Neither calculated nor measured, every value below is a machine-learned model's estimate of what the named method would find. Some random noise has been added.

The surrogate r2SCAN bulk-to-interface transfer energy (dopant energy at the best interface site minus that in the semiconductor) for the P-on-Ge substitution at the plane of contact between Hf2Ga3 and Ge(111) (remark: an idealized interface) is about -1.3 eV.
The surrogate r2SCAN number for the segregation energy (negative when the best interface site is more stable than a site inside the semiconductor) of an extra Hf atom between lattice sites at the boundary between Si(111) and a film of HfNi2Si2 (relaxed from COD 1539240) (remark: an idealized interface) is -3.6 eV.
Density functional theory with surrogate r2SCAN puts the segregation energy (negative when the best interface site is more stable than a site inside the semiconductor) for an extra N atom between lattice sites located at the SiGe(001)/Pd boundary (remark: an idealized interface) at about -1.9 eV.
The short answer is that the surrogate r2SCAN segregation energy (minimum dopant energy over interface sites minus its energy within the semiconductor) for a single Bi atom replacing Si at the buried interface of NbS-covered Si(001) (remark: an idealized interface) is about -1.61 eV.
Result for an interface between CaSi (CrB type) and Ge(110) containing the S_Ge substitutional defect (remark: an idealized interface), surrogate r2SCAN level, segregation energy per atom (most stable interface position minus a position inside the semiconductor): -2.7 eV.
In the case of a substitutional Al atom placed at the Sn-on-Si(111) interface (remark: an idealized interface), the energy of segregation (dopant at the optimal interface site minus dopant in the semiconductor) from surrogate r2SCAN is -1.01 eV.
Checked the surrogate r2SCAN dopant segregation energy for an extra Fe atom between lattice sites at the plane of contact between amorphous Si0.9Ge0.1O2 and Si(001) (remark: an idealized interface; a learned potential made the glass) and got -0.3 eV.
The surrogate r2SCAN result for the best-site segregation energy of interstitial Hf located at the Si(001)/GdSi2 boundary (remark: an idealized interface) is -3.6 eV.
The surrogate r2SCAN functional places the segregation energy (final minus initial energy as the dopant leaves the semiconductor interior for the best interface site) for the RhIn/Si(001) interface with one Sn atom in place of a host Si atom (remark: an idealized interface) at about -0.53 eV.
Surrogate r2SCAN puts the interface segregation energy (lowest-energy interface site minus semiconductor bulk site) for one Fe atom in an interstitial position sitting between the Pd2Ge film and the Si(111) surface (remark: an idealized interface) at -1.3 eV.
As for Hf (hcp) on Ge(110) with one Zr atom in an interstitial position at the interface (remark: an idealized interface), the segregation energy with surrogate r2SCAN comes out at -3.1 eV.
Next is an interstitial Cl atom sitting between the ScPd2Ga (relaxed from COD 1523491) film and the Si(001) surface (remark: an idealized interface), where surrogate r2SCAN puts the interfacial dopant segregation energy at -3.15 eV.
The predicted interfacial segregation energy (energy at the preferred interface site, taking the semiconductor interior as zero) for one Mn atom in an interstitial position at the plane of contact between Er and Si(111) (remark: an idealized interface), using surrogate r2SCAN, is -1.39 eV.
Question: For the Zn_Si substitutional defect at the interface of SiGe(001) with an overlayer of Pt3Si (remark: an idealized interface), what is the dopant segregation energy in surrogate r2SCAN? Answer: -0.7 eV.
The energy of segregation (dopant at the optimal interface site minus dopant in the semiconductor) for the N_i defect at the amorphous Nb0.9Ti0.1O2.45/SiGe(001) interface (remark: an idealized interface; a learned potential made the glass), according to surrogate r2SCAN, is about -2.0 eV.
